Q: What does ML-DD-RSH-CAM give for a vacant sulfur site in MoOS [P-3m1] (remark: further charges may be stable)?
A: The transition level above valence band (0/-1) is 1.06 eV.

Task: estimate the ML-DD-RSH-CAM result for a substitutional nickel impurity at the magnesium site in Cs4Mg3H10 [Cmce] (remark: further charges may be stable).
Answer: transition level above valence band (0/-1) 4.29 eV